Machine-learning estimates for possibly hypothetical materials (not first-principles results)

## AgGa(SO$_4$)$_2$ (space group P-3)
ML-r2SCAN shifted to the HSE06 gap results
birefringence (λ = 589 nm): 0.0101

## Ag$_3$Al$_2$GaRb$_6$ (20-1) (space group C2), from the bulk band edges
ML-HSE06 results
electron affinity: 1.21 eV

## CuNi$_2$F$_6$ (space group P4$_2$/mnm)
ML-r2SCAN+U results
energy offset of the next same-spin conduction band: 0.17 eV

## Sr$_4$SbAsO (space group Cmcm)
ML-r2SCAN+rVV10 shifted to the HSE06 gap results
refractive index along the c axis at 589 nm: 3.09